Machine-learning estimates, not calculations

Task: estimate the surrogate HSE06 result for a pair made of a vanadium substitutional and the vanadium interstitial in cubic diamond (carbon) (remark: shallow levels aren't counted).
Answer: (+2/+1) level relative to the valence band maximum 1.22 eV

Task: estimate the surrogate HSE06 result for a pair made of the Li interstitial and the vanadium interstitial in 4H-silicon carbide.
Answer: binding energy E_b (energy released on pairing) for Liᵢ (q = +1) + vanadiumᵢ (q = +2) ⇌ (Liᵢ–vanadiumᵢ) (q = +3) -0.42 eV